# A fitted model's guesses (not simulated directly)

We ran ML-r2SCAN+rVV10 on NaTlCuP3 [R-3m] and found that its electron effective mass m* is 0.29 m0.